Surrogate-model predictions

HfO2 (Pca21), Mo on the Hf sublattice with a single Na interstitial as its nearest neighbour by ML-estimated HSE06 -> binding energy of the -4 complex 1.4 eV